Estimates for ideal, clean interfaces

ML-estimated r2SCAN+rVV10 predicts that ScSi(010) [Cmcm]/Nd₂O₃(01-11) [P-3m1] (remark: this method failed a lab check: work of separation) has a work of separation of 1.47 J/m². ML-estimated r2SCAN+rVV10 predicts that P-3m1 NiTe2(0001) on Fm-3m CaF2(111) (remark: this method failed a lab check: work of separation) has a work of separation of 0.29 J/m². ML-estimated r2SCAN+rVV10 gives Ru(0001) [P6₃/mmc]/YCuS₂(100) [Pnma] (remark: this method failed a lab check: work of separation) a work of separation of 2.13 J/m². ML-estimated r2SCAN+rVV10 gives R-3m Sb(0001) on Pm-3m YZn(111) a work of separation of 2.12 J/m². ML-estimated r2SCAN+rVV10 gives the zircon-type ScPO₄(100)–Zn(0001) interface (remark: this method failed a lab check: a work of adhesion's change between two substrates) a work of separation of 0.46 J/m². ML-estimated r2SCAN+rVV10 predicts that Ca₂Ta₂O₇(110) [Fd-3m]/Rb₂TeCl₆(110) [Fm-3m] has a work of separation of 0.5 J/m². ML-estimated r2SCAN+rVV10 gives TaS₂(0001) [P6₃/mmc]/GdNbO₄(110) [C2/c] (remark: this method failed a lab check: work of separation) a work of separation of 0.5 J/m². ML-estimated r2SCAN+rVV10 predicts that the Co2Si-type Ni₂Si(101)–Nb(110) interface (remark: this method has passed no lab check, and failed one on pairs that react) has a work of separation of 4.43 J/m². ML-estimated r2SCAN+rVV10 gives Co₂B(101) [I4/mcm]/CoAl(110) [Pm-3m] a work of separation of 4.37 J/m². ML-estimated r2SCAN+rVV10 gives Ti₃AlC₂(0001) [P6₃/mmc]/Cu₃NbS₄(110) [P-43m] (remark: this method failed a lab check: work of separation) a work of separation of 2.55 J/m². ML-estimated r2SCAN+rVV10 predicts that PrHg(110) [Pm-3m]/Cr₃C(011) [Pnma] has a work of separation of 3.07 J/m². ML-estimated r2SCAN+rVV10 gives TaN(10-10) [P-62m]/ZrO₂(210) [Pca2₁] (remark: this method failed a lab check: work of separation) a work of separation of 3.16 J/m². ML-estimated r2SCAN+rVV10 predicts that Ce(001) on TiSi-ended Ti5Si3(0001) (Mn5Si3 structure) (remark: this method has passed no lab check, and failed one on pairs that react) has a work of separation of 2.75 J/m². ML-estimated r2SCAN+rVV10 gives W(100) [Im-3m]/CaH₂(100) [Pnma] (remark: this method failed a lab check: work of separation) a work of separation of 2.41 J/m². ML-estimated r2SCAN+rVV10 predicts that P42/mnm ZnF2(101) on Fm-3m Rb2S(111) has a work of separation of 0.39 J/m². ML-estimated r2SCAN+rVV10 gives PmPo(100) [Fm-3m]/SrTe(100) [Fm-3m] (remark: this method failed a lab check: work of separation) a work of separation of 0.89 J/m².